Within ML-r²SCAN, the zirconium titanium oxide ZrTi$_2$O$_6$ [C2/m, No. 12] (temp. 300 K) is found to have a frequency below which heat is carried (50%) of 79 cm-1.
CoGa3 on AlGaN2(0001) was studied in ML-r2SCAN with HSE06 band edges (remark: this method failed a lab check), where its hole barrier equals 2.5 eV.
the lutetium hafnium oxide Lu$_2$HfO$_5$ [Cmcm, No. 63] was studied in ML-HSE, where its refractive index equals 1.8.
Rb$_2$C$_6$O$_7$ [Pnnm, No. 58] was studied in ML-HSE, where its estimated band gap with spin-orbit coupling equals 3.7 eV.
Within ML-r²SCAN, the Sc-Ag-Al compound Sc$_6$Ag$_5$Al [Cmmm, No. 65] is found to have an interband ε2 (2 eV) of 10.
Within ML-r²SCAN, Nd$_3$Co$_2$Si$_6$PdRh$_7$ [I4/mmm, No. 139] is found to have a Debye temperature of 416 K.
CoAsP [P21/c] was studied in ML-r²SCAN, where its vibrational free energy (50 K) equals 50 meV/atom.
(BF3)(PF3) [P1] was studied in ML-r2SCAN + SOC, where its valence spin splitting equals 0.1 meV.
Within ML-r2SCAN+rVV10, Mg4Te3P4Se9 [P-1] is found to have a vibrational free energy (1000 K) of -397 meV/atom.
Within ML-r²SCAN, ScZrAuZn [Pmm2] is found to have a formation energy with spin-orbit coupling of -0.5 eV/atom.
Within ML-r2SCAN and r2SCAN+rVV10, the barium scandium indium oxide Ba$_2$ScInO$_5$ [Cmc2$_1$, No. 36] is found to have a refractive index of 2.0.
Within ML-r²SCAN, Ag4Al3 [R32] is found to have a longitudinal sound speed of 4.7 km/s.